Properties predicted by machine learning for known or invented materials (not first-principles results).

NbIrSi2 in Pnma by ML-r2SCAN meta-GGA → bare plasma frequency ω_pl 2.64 eV
Na9Sn2Te2I3Br6 in P-3m1 by ML-r2SCAN meta-GGA → rigidity modulus 11.0 GPa
AcCuOS in P4/nmm, (1 0 2) surface plane by ML-r2SCAN meta-GGA → E_vac − E_VBM 3.26 eV
Fd-3m CoCr2O4(110) on Pbca ZnSb(100) by ML-r2SCAN+rVV10 with HSE06 band edges → valence band offset (CoCr2O4 relative to ZnSb) -1.90 eV
Mg4P6N12Se in I-43m by ML-r2SCAN meta-GGA (remark: without LO-TO splitting) → top zone-centre optical mode 1139 cm-1
Na4Pa3UN8 in R-3m by ML-r2SCAN meta-GGA → formation energy per atom -1.41 eV atom⁻¹
RuRhIr2Pt2 in P2/m by ML-r2SCAN meta-GGA → formation energy per atom -0.02 eV atom⁻¹
UHf4B5 in R-3m, (10-17) surface plane by ML-r2SCAN meta-GGA → surface energy γ 2.39 J m-2
SrAu3Ga3 in Pmmn by ML-r2SCAN meta-GGA → bare plasma frequency ω_pl 4.72 eV
SrYF5 in C2/c, rubidium-on-strontium substitution (Rb_Sr), at the chemical potential limit most favorable to the defect by ML-r2SCAN with HSE06 band edges (remark: further charges may be stable) → formation energy (E_F = E_g/2) -1.38 eV
LiGeSeS in P2_1/c by ML-r2SCAN meta-GGA → rigidity modulus 12.9 GPa
Ru2PdGa3 in P4/mmm by ML-r2SCAN meta-GGA → rigidity modulus 84 GPa
CoAl7O12 in R-3 by ML-r2SCAN meta-GGA → predicted bandgap 2.57 eV
Mo(110)/LaGaO3(120) interface by ML-r2SCAN+rVV10 with HSE06 band edges → φ_Bn 1.95 eV
Fm-3m CaSe(100) on R3c LiNbO3(11-20) by ML-r2SCAN+rVV10 (remark: this method failed a lab check) → work per unit area to separate the interface into two free surfaces 0.81 J m-2
ZnLa2S4 in Imma, (0 1 1) surface plane by ML-r2SCAN meta-GGA → E_vac − E_VBM 5.47 eV
a-Mg0.8Ge0.2O1.2 on Si by ML-r2SCAN with hybrid band edges (remark: a learned potential made the glass; this method failed a lab check) → conduction band discontinuity (Mg0.8Ge0.2O1.2 relative to Si) 1.10 eV
Li2CaAs in R3m by ML-r2SCAN meta-GGA → predicted bandgap 0.00 eV
MAX-phase Zr2InN(0001) grown on cubic SrO(100) by ML-r2SCAN+rVV10 (remark: this method failed a lab check) → work per unit area to separate the interface into two free surfaces 1.07 J m-2
GaTi2O5 in P2/c by ML-r2SCAN+U → formation energy per atom -2.90 eV atom⁻¹
amorphous Si55Y32Sc13 oxynitride with 5% N by ML-HSE06 hybrid DFT (remark: a learned potential made the glass) → predicted bandgap energy with band tails included 5.18 eV
YIr2/c-BN(110) Schottky junction by ML-r2SCAN meta-GGA → interfacial energy γ 3.66 J m-2
Fd-3m LaRh2(111) on P63mc AlN(11-20) by ML-r2SCAN+rVV10 with HSE06 band edges (remark: this method failed a lab check) → φ_Bn 2.81 eV
KTaO3/PbZrO3, strained to BaTiO3 (001) by an ML model of a dielectric-dependent hybrid+SOC (remark: this method failed a lab check) → conduction band offset (PbZrO3 relative to KTaO3) 0.40 eV
K3Tl7O4 in C2/m by ML-r2SCAN+rVV10 → predicted bandgap 0.22 eV
Mg2Pd2Zn in Immm, (0 1 1) surface plane by ML-r2SCAN meta-GGA → surface energy γ 1.14 J m-2
MnPdIn2O6 in Cmmm, (112) surface by ML-r2SCAN+U → surface energy γ 1.21 J m-2
Li2PaI2Br4 in C2/m by ML-HSE06 hybrid DFT → predicted bandgap 3.22 eV
Sr2RuCu3Sn4 in P-4m2 by ML-r2SCAN meta-GGA → formation energy per atom -0.31 eV atom⁻¹
Mg on amorphous SiO2 by ML-r2SCAN meta-GGA (remark: a learned potential made the glass; this method failed a lab check) → effective work function of the metal on the dielectric 3.37 eV
Pd2Al in Pnma, Al and Pd on each other's sites, charge: 0 by ML-r2SCAN meta-GGA → antisite pair formation energy (nearby sites) 1.70 eV
Li(110) on TiSi2(001) (C49 structure) by ML-r2SCAN+rVV10 (remark: this method failed a lab check) → reversible work per unit area to separate the interface into two free surfaces 1.91 J m-2